Estimated by a model fitted to DFT

| Crystal | Space group | Case | Method | Result |
|---|---|---|---|---|
| theta-aluminium oxide | - | Ge-P pair (Ge_Al–P_Al) | ML-predicted DFT-HSE06 | binding energy (positive if they attract) (Ge_Al(-1) + P_Al(-2) → Ge_Al–P_Al(-3)) 0.12 eV |
| cassiterite (stannic oxide) | - | La-vacancy pair (La_Sn–V_O) | ML-estimated DFT-HSE06 | binding energy (positive if they attract) (Fermi level at the conduction band's bottom) 0.7 eV |
| baddeleyite (zirconium oxide) | - | Be-Ta pair (Be_Zr–Ta_Zr) | ML-DFT-HSE06 | binding energy (positive if they attract) (Be_Zr(-2) + Ta_Zr(0) → Be_Zr–Ta_Zr(-2)) 0.18 eV |
| alpha-quartz SiO2 | P3221 | Al on Si's site next to interstitial Li | surrogate DFT-HSE06 | binding energy (positive if they attract) (Al_Si(0) + Li_i(+1) → Al_Si–Li_i(+1)) 0.27 eV |
| A-lanthanum(III) oxide | - | Be-N pair (Be_La–Nᵢ) | ML-DFT-HSE06 | binding energy (positive if they attract) (Fermi level at mid-gap) 0.9 eV |
| BN | F-43m | Sn on B's site next to Ta on B's site | estimated DFT-HSE06 | binding energy (positive if they attract) (Fermi level at mid-gap) -0.9 eV |
| rhombohedral lanthanum aluminum oxide | R3̄c, No. 167 | Be-Ge pair (Be_Al–Ge_La) | ML-DFT-HSE06 | binding energy (positive if they attract) (Be_Al(-1) + Ge_La(+1) → Be_Al–Ge_La(0)) 0.42 eV |
| ordered Hf₀.₅Zr₀.₅O₂ | Pc, No. 7 | C-Li pair (C_Hf–Liᵢ), modeled as an ordered alloy | surrogate DFT-HSE06 | binding energy (positive if they attract) (Fermi level at mid-gap) 1.21 eV |
| β-Ga2O3 | C2/m | C on Ga's site next to Si on Ga's site | ML-DFT-HSE06 | binding energy (positive if they attract) (C_Ga(+1) + Si_Ga(+1) → C_Ga–Si_Ga(+2)) 0.09 eV |
| diamond (carbon) | - | Ge-Sc pair (Ge_C–Sc_C) | ML-predicted DFT-HSE06 | binding energy (positive if they attract) (Fermi level at the conduction band's bottom) -2 eV |
| β-trisilicon tetranitride | - | Si-Ta pair (Si_N–Ta_Si) | ML-estimated DFT-HSE06 | binding energy (positive if they attract) (Si_N(+2) + Ta_Si(+1) + h⁺ → Si_N–Ta_Si(+4)) 1.02 eV |
| diamond-cubic germanium | Fd3̄m, No. 227 | Sn-Ti pair (Sn_Ge–Ti_Ge) | ML-predicted DFT-HSE06 | binding energy (positive if they attract) (Sn_Ge(0) + Ti_Ge(0) → Sn_Ge–Ti_Ge(0)) 0.03 eV |
| zinc-blende gallium(III) arsenide | - | Ga-Y pair (Ga_As–Y_Ga) | ML-predicted DFT-HSE06 | binding energy (positive if they attract) (Ga_As(-1) + Y_Ga(0) → Ga_As–Y_Ga(-1)) 0.15 eV |
| bixbyite indium sesquioxide | Ia3̄, No. 206 | C-Li pair (C_O–Liᵢ) | estimated DFT-HSE06 | binding energy (positive if they attract) (C_O(+2) + Li_i(+1) + 2 e⁻ → C_O–Li_i(+1)) 0.1 eV |
| zinc-blende Si₀.₅Ge₀.₅ | - | H-P pair (H_Si–P_Si), modeled as an ordered alloy | surrogate DFT-HSE06 | binding energy (positive if they attract) (Fermi level at mid-gap) 0.65 eV |
| HfO₂ (hafnium dioxide) | Pca2₁, No. 29 | C-K pair (C_Hf–Kᵢ) | ML-predicted DFT-HSE06 | binding energy (positive if they attract) (C_Hf(+1) + K_i(+1) → C_Hf–K_i(+2)) 1.11 eV |
| wurtzite gallium(III) nitride | P6₃mc, No. 186 | B-Na pair (B_Ga–Na_Ga) | estimated DFT-HSE06 | binding energy (positive if they attract) (B_Ga(0) + Na_Ga(-2) → B_Ga–Na_Ga(-2)) 0.4 eV |
| diamond cubic elemental silicon | - | Ag-N pair (Ag_Si–N_Si) | ML-estimated DFT-HSE06 | binding energy (positive if they attract) (Fermi level at the valence band's top) 1.44 eV |
| wurtzite aluminium nitride | P6₃mc, No. 186 | C-Be pair (C_N–Beᵢ) | ML-predicted DFT-HSE06 | binding energy (positive if they attract) (Fermi level at the conduction band's bottom) 0.35 eV |
| 2H-tungsten(IV) selenide | - | Sc-Sc pair (Sc_W–Sc_W) | ML-estimated DFT-HSE06 | binding energy (positive if they attract) (Sc_W(0) + Sc_W(+1) → Sc_W–Sc_W(+1)) 1.14 eV |
| rock-salt magnesia | - | Br-Ga pair (Br_O–Ga_Mg) | estimated DFT-HSE06 | binding energy (positive if they attract) (Fermi level at the conduction band's bottom) 0.95 eV |
| zinc-blende AlAs | F-43m | Cl on As's site next to Mg on Al's site | ML-estimated DFT-HSE06 | binding energy (positive if they attract) (Cl_As(0) + Mg_Al(-1) → Cl_As–Mg_Al(-1)) 0.72 eV |
| InGaZnO₄ (indium gallium zinc oxide) | P2/m, No. 10 | Ge-Sc pair (Ge_In–Sc_Ga), modeled as an ordered alloy | ML-predicted DFT-HSE06 | binding energy (positive if they attract) (Fermi level at the valence band's top) 0.08 eV |
| 3C-carborundum | F4̄3m, No. 216 | Ti-K pair (Ti_C–Kᵢ) | ML-estimated DFT-HSE06 | binding energy (positive if they attract) (between neutral defects) 0.43 eV |